| crystal | functional | remark | ideal work of separation [J/m2] |
|---|---|---|---|
| NiAl(110) on top of BeAl₂O₄(100) | ML-r2SCAN+rVV10 | this method failed a lab check | 1.55 |